Machine-learning estimates, not calculations

formula; system; functional; remark; result
4H-SiC; S_C-As_Si associate; ML-predicted HSE; -; complex binding energy for As_Si^{•} + S_C^{•} → (As_Si-S_C)^{••} (> 0 is attractive) -0.21 eV
m-HfO2; Y_Hf-S_O associate; ML-HSE; shallow levels aren't counted; trap depth Ec − Et (3+/1+) 3.99 eV